Surrogate-model predictions

{"compound": "MgSiN2(010)/Zr3GeO8(001)", "method": "ML-r2SCAN+rVV10", "work of interfacial separation [J/m^2]": 2.9}
{"compound": "ZnCl2(010)/Ca4Al6O13(100)", "method": "ML-r2SCAN+rVV10", "work of interfacial separation [J/m^2]": 1}
{"compound": "Pnnm PtGe2(010) on Fm-3m Cu(111)", "method": "ML-r2SCAN+rVV10", "work of interfacial separation [J/m^2]": 2.4}
{"compound": "AlGaAs2(100) [zincblende (110)]/BaMoO4(001)", "method": "ML-r2SCAN+rVV10", "work of interfacial separation [J/m^2]": 0.9}
{"compound": "P6222 NbSi2(0001) on R-3c Ga2O3(0001)", "method": "ML-r2SCAN+rVV10", "remark": "this method failed a lab check: work of separation", "work of interfacial separation [J/m^2]": 1.6}
{"compound": "Ir(111) on a B-terminated HfB2(0001) (aluminium diboride structure) substrate", "method": "ML-r2SCAN+rVV10", "remark": "this method has passed no lab check, and failed one on pairs that react", "work of separation (WoS) [J/m^2]": 4.9}
{"compound": "FeAs2(010)/LaGaO3(100)", "method": "ML-r2SCAN+rVV10", "work of interfacial separation [J/m^2]": 0.6}
{"compound": "TiN(100)/CsAu(100)", "method": "ML-r2SCAN+rVV10", "remark": "this method failed a lab check: work of separation", "work of interfacial separation [J/m^2]": 0.7}
{"compound": "t-HfO2(101)/InN(0001)A", "method": "ML-r2SCAN+rVV10", "work of interfacial separation [J/m^2]": 1.9}
{"compound": "CsPbF3(100)/Ba4Sb2O(001)", "method": "ML-r2SCAN+rVV10", "work of interfacial separation [J/m^2]": 0.6}
{"compound": "CoPt(001)/KPrS2(10-14)", "method": "ML-r2SCAN+rVV10", "remark": "this method failed a lab check: work of separation", "work of interfacial separation [J/m^2]": 1.5}
{"compound": "NbGe2(10-10)/KHoS2(10-14)", "method": "ML-r2SCAN+rVV10", "remark": "this method failed a lab check: work of separation", "work of interfacial separation [J/m^2]": 1.1}
{"compound": "Pd2Si(10-10)/HgIn(10-14)", "method": "ML-r2SCAN+rVV10", "work of interfacial separation [J/m^2]": 2.1}
{"compound": "rhombohedral Al2O3(01-12)/MgCN2(01-12)", "method": "ML-r2SCAN+rVV10", "work of interfacial separation [J/m^2]": 0.9}
{"compound": "P4132 Mo3Al2C(100) on Fm-3m MgO(100)", "method": "ML-r2SCAN+rVV10", "remark": "this method failed a lab check: work of separation", "work of interfacial separation [J/m^2]": 1.5}
{"compound": "YNi2(110)/PrMg(110)", "method": "ML-r2SCAN+rVV10", "work of interfacial separation [J/m^2]": 2.8}
{"compound": "F-43m ZnTe(110) on Fdd2 Ag2O3(010)", "method": "ML-r2SCAN+rVV10", "work of interfacial separation [J/m^2]": 2.6}
{"compound": "Ni3N(0001)/NbP(103)", "method": "ML-r2SCAN+rVV10", "work of interfacial separation [J/m^2]": 4.1}
{"compound": "Pt(111) on Al-ended LiAlO2(101) (γ-LiAlO2 structure)", "method": "ML-r2SCAN+rVV10", "remark": "this method failed a lab check: a work of adhesion's change between two substrates", "work of separation (WoS) [J/m^2]": 1.5}
{"compound": "MnGa(001)/TiAl3(101)", "method": "ML-r2SCAN+rVV10", "work of interfacial separation [J/m^2]": 3.5}
{"compound": "tetragonal YSi2(001)/Co2MnGe(100)", "method": "ML-r2SCAN+rVV10", "work of interfacial separation [J/m^2]": 4.9}
{"compound": "Zr3AlN(001)/Hf2N2S(0001)", "method": "ML-r2SCAN+rVV10", "remark": "this method failed a lab check: work of separation", "work of interfacial separation [J/m^2]": 2.5}
{"compound": "Im-3m Mo(100) on P63/mmc Zr(10-10)", "method": "ML-r2SCAN+rVV10", "work of interfacial separation [J/m^2]": 4.8}
{"compound": "Cmcm ZrSi2(021) on I41md TaP(103)", "method": "ML-r2SCAN+rVV10", "work of interfacial separation [J/m^2]": 2}
{"compound": "V2C(111)/Fe3Al2Si4(021)", "method": "ML-r2SCAN+rVV10", "work of interfacial separation [J/m^2]": 4}
{"compound": "WSi2(110)/Bi4O7(010)", "method": "ML-r2SCAN+rVV10", "remark": "this method failed a lab check: work of separation", "work of interfacial separation [J/m^2]": 1.1}
{"compound": "Ti5Al2C3(0001)/Rb2S3(110)", "method": "ML-r2SCAN+rVV10", "remark": "this method failed a lab check: work of separation", "work of interfacial separation [J/m^2]": 1.9}
{"compound": "Pm-3m Cu3Au(100) on P63/mcm Hf5Ge3(10-10)", "method": "ML-r2SCAN+rVV10", "work of interfacial separation [J/m^2]": 3.7}
{"compound": "HfC(100)/Ta(110)", "method": "ML-r2SCAN+rVV10", "work of interfacial separation [J/m^2]": 3.7}
{"compound": "NbSb2(10-1)/ThN(100)", "method": "ML-r2SCAN+rVV10", "work of interfacial separation [J/m^2]": 1.7}
{"compound": "Ba2ZrS4(001)/SiO2(100) (I-42d)", "method": "ML-r2SCAN+rVV10", "work of interfacial separation [J/m^2]": 1.7}
{"compound": "ZrC(100)/KMgH3(110)", "method": "ML-r2SCAN+rVV10", "remark": "this method failed a lab check: work of separation", "work of interfacial separation [J/m^2]": 1.3}